Provenance: each value below was estimated by a machine-learned model emulating the named method, and none was calculated or measured. Some random noise has been added.

System: arsenic incorporated on the calcium sublattice neighboring platinum incorporated on the calcium sublattice in cubic calcium fluoride; functional: surrogate HSE06; pair binding energy for neutral defects (positive means attraction): 1.2 eV.
Method: surrogate r2SCAN; property: interface segregation energy (referenced to the dopant inside the semiconductor, negative if the best interface site attracts it); structure: one F atom in an interstitial position at the Ge(110) face beneath a layer of HfAl3 (remark: an idealized interface); value: -1.17 eV.
Checked the surrogate HSE06 association energy (energy cost of separating the pair) for neutral defects for a vacancy of Sr next to Ta on Ti's site in tetragonal SrTiO3 (I4/mcm) and got about 2.3 eV.
With surrogate HSE06, the binding energy (neutral pair relative to its separate neutral parts, positive if bound) for the nearest-neighbour configuration of substitutional Br on the S site and a vacancy left by a missing S atom in single-layer MoS2 is 1.2 eV.
For Co(0001) deposited over F at 0.36 monolayer coverage on bixbyite-structured Y2O3(110) (remark: not checked against measurements), the surrogate r2SCAN interfacial work of separation (both surfaces relaxed, impurity retained by the one that binds it more strongly) is 1.5 J m-2.
The value we adopt for the surrogate HSE06 pair binding energy (positive = bound) for neutral pair from neutral constituents of Br on O's site next to interstitial Mn in α-Al2O3 (R-3c) is -0.7 eV.
With surrogate r2SCAN, the relaxed interfacial work of separation for the interface between Rh(111) and Ga2O3(100) (β-gallia type) containing 6.6 atoms/nm² of H (remark: not checked against measurements) is about 0.26 J m-2.
Here the pairing energy (neutral pair from neutral constituents, energy released on pairing) for the F-Mn pair (F_{O}–Mnᵢ) in anatase TiO₂ is given by surrogate HSE06 as -0.33 eV.
Question: For a layer of Pd(111) on a substrate of CrB-structured VB(111) with 9.5 C atoms per square nanometre sandwiched between them (remark: this method has passed no lab check, and failed one on pairs that react), what is the relaxed work of separation (impurity left on the energetically preferred surface) in surrogate r²SCAN+rVV10? Answer: 2.8 J m-2.
The predicted defect-defect binding energy for Y on the W sublattice in the first coordination shell of the B_W substitutional defect in single-layer WS2 (remark: all defects neutral), using surrogate HSE06, is 1.23 eV.
In the surrogate r²SCAN+rVV10 description of the Ir(111)/B-type pentoxide-structured Ta2O5(111) interface with Cl impurities at 2.0e14 cm⁻² (remark: this method failed a lab check: a work of adhesion's change between two substrates), the relaxed film-substrate work of separation is 0.37 J m-2.
Surrogate r2SCAN interface segregation energy for P occupying one Si site at the interface that SiGe(001) forms with Sr5Si3 (remark: an idealized interface): -1.9 eV.
Going by surrogate r²SCAN+rVV10, the relaxed separation work for a film of Au(001) on CrB-structured TaB(101) with 2.5 atoms/nm² of B at the interface (remark: this method has passed no lab check, and failed one on pairs that react) should be 2.9 J m-2.
In surrogate HSE06, the complex binding energy (neutral pair from neutral constituents, positive if bound) associated with a vacancy–boron defect pair (Vac_Be–B_Be) in wurtzite BeO (P6₃mc) is about 6.0 eV.
In the case of the Fe–Fe complex (Fe_i–Fe_Ge) in zinc-blende Si0.5Ge0.5 (F-43m, no. 216, an ordered alloy), the binding energy (positive if bound) for neutral defects from surrogate HSE06 is 1.5 eV.
Result for a film of Ta(110) on fluorite-structured CaF2(111) with 7.9 atoms/nm² of F at the interface (remark: not checked against measurements), surrogate r2SCAN level, work of separation (relaxed separated slabs minus the joined interface, per unit area, with the impurity on its preferred side): about 0.51 J m-2.
